monoclinic AgNiNaO$_{4}$ (space group P2$_{1}$, #4) by ML-r²SCAN+U → predicted band gap 0.80 eV
tetragonal AlSc$_{3}$Ca$_{3}$Si$_{2}$ (space group P4/nmm, #129) by ML-r2SCAN meta-GGA → shear modulus 36.3 GPa
Zr4Cu3N8 (space group P-4m2) by ML-r2SCAN meta-GGA → shear modulus 97 GPa
amorphous B63Al24Fe13 oxide by ML-r²SCAN with HSE06's shift (remark: a learned potential made the glass; this method failed a lab check) → predicted Tauc gap 4.87 eV
triclinic TiHf$_{2}$O$_{6}$ (space group P-1, #2) by ML-r²SCANh → predicted band gap 4.57 eV
P63/mmc Ti2AlC(0001) on P4/nmm SnO(001) by ML-r²SCAN+rVV10 with HSE06 band edges (remark: this method failed a lab check) → electron barrier -0.12 eV
tetragonal TcAg$_{2}$O$_{4}$ (space group P4$_{1}$22, #91) by ML-r2SCAN meta-GGA → hole mass 5.7 m_e
(312) tetragonal tantalum diantimonide surface (space group I4/mcm, #140) by ML-r²SCAN+rVV10 → work function 4.62 eV